Machine-learning estimates for possibly hypothetical materials (not calculations).

Calculations on calcium replacing mercury (Ca(Hg)) in Mn2HgGeTe2Se2 (space group No. 5) with ML-HSE06 (remark: further charges may be stable) yield an acceptor level (0/-) above Ev of 1.3 eV.
Calculations on a missing silver atom (V(Ag)) in Ag2ZnSiTe2Se2 (space group No. 5) with ML-r²SCAN+rVV10 with HSE06 band edges (remark: further charges may be stable) yield an acceptor level (0/-) above Ev of 0.1 eV.